Learned estimates of DFT results for materials that may not exist (not calculations)

LiNi4Ga8 (I4/mmm) | ML-r2SCAN, quasi-harmonic to first order | α_V/3 at 300 K (r2SCAN) 16.7 ppm/K
Sr₂Zr₃O₈ (#12) | ML-r2SCAN, quasi-harmonic to first order | α_V/3 at 300 K (r2SCAN) 7.2 ppm/K
CaMgSi (calcium magnesium silicide) (#129) | ML-r2SCAN, quasi-harmonic to first order | α_V/3 at 300 K (r2SCAN) 15.0 ppm/K
Zr2Ti2Al3 (P6/mmm) | ML-r2SCAN, quasi-harmonic to first order | α_V/3 at 300 K (r2SCAN) 8.2 ppm/K